crystal, space group, system, method, remark, result
Ca4Se3S, P4/mmm, -, ML-HSE06, -, predicted bandgap energy 3.02 eV
AsTeO4Br, P21, "(010) surface, from the bulk band edges", ML-HSE06, -, IP 8.19 eV
CeCr2PN, "Cmcm, #63", -, ML-PBEsol, -, E_form -0.99 eV atom⁻¹
ScY2Mg9, "R-3m, #166", -, ML-r2SCAN, -, Drude plasma energy ħΩ_p 3.73 eV
LaSc(BO3)2, "C2, #5", for T = 300 K, ML-r2SCAN, -, isotopically pure κ_ph 2.80 W/m·K
Sr2SiTe2Se2, "P21/m, #11", for T = 300 K, ML-r2SCAN+rVV10, -, isotopically pure κ_ph 0.71 W/m·K
KSn2F5, "C2/m, #12", -, ML-r2SCAN+rVV10, -, effective mass of electrons 0.88 m_e
Rb2Ru2Re4Te11, "C2/c, #15", -, ML-r2SCAN, -, compression modulus 25.7 GPa
Mn3Rh4(N2H4)2(OH)2S8 (001) surface, "P-1, #2", from the bulk band edges, ML-r2SCAN+rVV10, -, IP 4.52 eV
"amorphous SiO2/HfO2 with a mixed-oxide dipole layer (50% V, 50% W)", -, -, ML-r2SCAN, a learned potential made the glass; this method failed a lab check; the HfO2 is largely crystalline, gate threshold voltage shift -0.216 V
strontium in ruthenium at 750 K, -, -, ML-r2SCAN, -, GB segregation free energy -1.65 eV
Sc3Al3FeCu5O13, P3m1, -, ML-r2SCAN+U, without LO-TO splitting, top zone-centre optical mode 785 cm-1